Surrogate-model predictions

{"formula": "Pnma GdScO3(100) on Fm-3m SnTe(110)", "xc": "ML-predicted r2SCAN+rVV10", "work of separation W_sep [J/m^2]": 0.5}
{"formula": "I41md TaP(001) on Im-3m Fe(110)", "xc": "ML-predicted r2SCAN+rVV10", "work of separation W_sep [J/m^2]": 4.5}
{"formula": "Pnma YFeO3(110) on P4_2/mnm MgF2(101)", "xc": "ML-predicted r2SCAN+rVV10", "work of separation W_sep [J/m^2]": 1.5}
{"formula": "Fe(110) coating on N-terminated Ti3AlN(001)", "xc": "ML-predicted r2SCAN+rVV10", "remark": "this method has passed no lab check, and failed one on pairs that react", "work of separation W_sep [J/m^2]": 3.7}
{"formula": "C2/m Hf2Te(001) on Pnma YCuS2(101)", "xc": "ML-predicted r2SCAN+rVV10", "remark": "this method failed a lab check: work of separation", "work of separation W_sep [J/m^2]": 0.8}
{"formula": "R-3c LaCuO3(10-14) on R-3c PrAlO3(11-20)", "xc": "ML-predicted r2SCAN+rVV10", "remark": "this method failed a lab check: work of separation", "work of separation W_sep [J/m^2]": 3.3}
{"formula": "F-43m YPtSb(110) on F-43m GaP(110)", "xc": "ML-predicted r2SCAN+rVV10", "work of separation W_sep [J/m^2]": 1.2}
{"formula": "P3_121 IrGe4(10-11) on Pnnm RuSb2(010)", "xc": "ML-predicted r2SCAN+rVV10", "remark": "this method failed a lab check: work of separation", "work of separation W_sep [J/m^2]": 1.7}
{"formula": "P4_2/mnm RuO2(110) on Im-3m Li(100)", "xc": "ML-predicted r2SCAN+rVV10", "work of separation W_sep [J/m^2]": 3.4}
{"formula": "Im-3m Na(111) on R-3m PtCoO2(0001)", "xc": "ML-predicted r2SCAN+rVV10", "work of separation W_sep [J/m^2]": 3.6}
{"formula": "Fm-3m Pb(111) on P63/mmc Ru(10-11)", "xc": "ML-predicted r2SCAN+rVV10", "work of separation W_sep [J/m^2]": 2.8}
{"formula": "Cmcm TaB(001) on Cmcm Y3Ge4(001)", "xc": "ML-predicted r2SCAN+rVV10", "work of separation W_sep [J/m^2]": 2.8}
{"formula": "P6_3/mmc AlTi4N3(0001) on Fddd Ag2SeO4(001)", "xc": "ML-predicted r2SCAN+rVV10", "remark": "this method failed a lab check: work of separation", "work of separation W_sep [J/m^2]": 6}
{"formula": "Fm-3m TaC(100) on Pbcn W2C(111)", "xc": "ML-predicted r2SCAN+rVV10", "work of separation W_sep [J/m^2]": 3.2}
{"formula": "Fdd2 Au2O3(110) on Fm-3m LiBr(110)", "xc": "ML-predicted r2SCAN+rVV10", "work of separation W_sep [J/m^2]": 1.3}
{"formula": "Fm-3m HoAs(100) on I4/mmm K2MgH4(001)", "xc": "ML-predicted r2SCAN+rVV10", "remark": "this method failed a lab check: work of separation", "work of separation W_sep [J/m^2]": 0.6}
{"formula": "P2_13 CoSi(110) on Fm-3m Cs2SnCl6(110)", "xc": "ML-predicted r2SCAN+rVV10", "remark": "this method failed a lab check: work of separation", "work of separation W_sep [J/m^2]": 0.5}
{"formula": "Pm-3m TiIr3(100) on P31c Si3N4(10-10)", "xc": "ML-predicted r2SCAN+rVV10", "remark": "this method failed a lab check: work of separation", "work of separation W_sep [J/m^2]": 3.5}
{"formula": "P4_2/mnm RuO2(110) on Pnma NiSi(011)", "xc": "ML-predicted r2SCAN+rVV10", "work of separation W_sep [J/m^2]": 2.5}
{"formula": "R-3 CaPdF6(11-20) on P4_2/mmc PtS(110)", "xc": "ML-predicted r2SCAN+rVV10", "work of separation W_sep [J/m^2]": 0.8}
{"formula": "P-3m1 Ta2C(10-10) on Pm-3m AuZn(100)", "xc": "ML-predicted r2SCAN+rVV10", "work of separation W_sep [J/m^2]": 4.2}
{"formula": "Pm-3m Ti3InN(100) on P-3m1 Ta2C(0001)", "xc": "ML-predicted r2SCAN+rVV10", "work of separation W_sep [J/m^2]": 4.2}
{"formula": "Fd-3m LaRh2(110) on Im-3m Nb(110)", "xc": "ML-predicted r2SCAN+rVV10", "work of separation W_sep [J/m^2]": 4.1}
{"formula": "P6/mmm ThNi2(0001) on P6/mmm YbSi2(11-20)", "xc": "ML-predicted r2SCAN+rVV10", "work of separation W_sep [J/m^2]": 3.7}